| compound | space group | theory | remark | highest optical phonon frequency at Γ [cm-1] |
|---|---|---|---|---|
| YHfSbO6 | Pna21 | ML-HSE | without LO-TO splitting | 790 |
| NiMn₇Li₈Cs₈Te₁₆ | I4̄m2, No. 119 | ML-r2SCAN+rVV10 | without LO-TO splitting | 359 |
| Ag2ZnSnTe4 | I-42m | ML-r2SCAN+rVV10 | without LO-TO splitting | 191 |
| MnNi₂F₆ | R3, No. 146 | ML-r2SCAN+U | without LO-TO splitting | 503 |
| ReMg₂LiN₄ | P4cc, No. 103 | ML-r²SCAN | without LO-TO splitting | 981 |
| ordered Sr₀.₅Ca₀.₅Al₂O₄ | Imm2, No. 44 | ML-r²SCAN | without LO-TO splitting | 925 |
| TiCa₂TeF₆ | P2₁, No. 4 | ML-r²SCAN | without LO-TO splitting | 564 |
| NbGe₄I₇O₂₄ | Pc, No. 7 | ML-r²SCAN | without LO-TO splitting | 885 |
| HgS₂O₆·6H₂O | P1̄, No. 2 | ML-r2SCAN+rVV10 | without LO-TO splitting | 3650 |
| Ti₂Ca₃O₇ | I4/mmm, No. 139 | ML-r2SCANh | without LO-TO splitting | 754 |
| Ga₂Mg₃Se₆ | C2, No. 5 | ML-r²SCAN | without LO-TO splitting | 314 |
| Nb4C3 | R-3m | ML-r²SCAN | without LO-TO splitting | 679 |
| zinc arsenide (Zn₃As₂) | Ia3̄, No. 206 | ML-r²SCAN | without LO-TO splitting | 234 |
| CaCrF6 | R-3 | ML-r2SCAN+U | without LO-TO splitting | 640 |
| CsMnF₄·2H₂O | C2/c, No. 15 | ML-r2SCAN+U | without LO-TO splitting | 3671 |
| Zn₁₁Mg₃O₁₄ | P3, No. 143 | ML-r2SCAN+U | without LO-TO splitting | 601 |